Formula	Symmetry	Functional	Result
CaGePuS5	No. 9	ML-r2SCAN+rVV10 shifted to the HSE06 gap	optical birefringence (λ → ∞) 0.138
As4BaCo2Hg2P2	No. 139	ML-r2SCAN meta-GGA	elastic stiffness constant C11 123 GPa
CdDy2Gd3K3S12Ti	No. 14	ML-r2SCAN meta-GGA	m_e* (DOS) 4.9 m₀
H9Li4NO3	No. 19	ML-r2SCAN+rVV10 shifted to the HSE06 gap	absorption coefficient at 589 nm from direct transitions 0.0 per μm